{"compound": "orthorhombic ZnGa₄Zr(AsO₄)₆", "space_group": "Imm2", "system": "neutral vacant oxygen site, O-rich", "method": "ML-r²SCAN", "E_f [eV]": 2.0}
{"compound": "SrSnO3/NaNbO3 on SrTiO3(001)", "method": "an ML model of a dielectric-dependent hybrid with spin–orbit coupling", "remark": "this method failed a lab check", "VBO (SrSnO₃ relative to NaNbO₃) [eV]": -0.5}
{"compound": "orthorhombic Al₃InPb₂Se₂S₆", "space_group": "Ima2", "method": "ML-r²SCAN+rVV10", "remark": "without LO-TO splitting", "ω_max(Γ) [cm^-1]": 491}
{"compound": "monoclinic NaNi₂CoO₄", "space_group": "C2/m", "method": "ML-r²SCAN+U", "compression modulus [GPa]": 172}